At the ML-DFT-r2SCAN level, the (511) surface of Ni2WCu3 [Fmm2, no. 42] shows a surface energy γ of 2.2 J m⁻².
According to ML-DFT-r2SCAN, La2Ru2Ga2B [C2/m] has an E_f of -0.6 eV atom⁻¹.
According to ML-DFT-r2SCAN, a Pt3Zr gate electrode on a-ZrO2 (remark: a learned potential made the glass) has an unrelaxed work of separation of 2.3 J m⁻².
According to ML-r2SCAN+rVV10 with HSE06 band edges, monolayer GeS on PtTe (remark: this method failed a lab check) has a Schottky barrier to the conduction band of 1.6 eV.
According to ML-DFT-r2SCAN, the (001) surface of BeY2La2SeO10 [P-1, no. 2] has an E_vac − E_VBM of 5.7 eV.
At the ML-r2SCAN+rVV10 with HSE06 band edges level, I4/mcm CuAl2(110) on P-43m Cu3TaS4(100) (remark: this method failed a lab check) shows a Schottky barrier to the conduction band of 0.9 eV.
According to ML-DFT-r2SCAN, Si–B–Al–O–N glass (23.4 at.% Si, 10.6 at.% B, 3.8 at.% Al, 49.8 at.% O and 12.4 at.% N) (remark: a learned potential made the glass) has a static k value of 4.6.
According to ML-DFT-PBEsol, Pt3Mn2Nb [Amm2, no. 38] has an incompressibility of 216 GPa.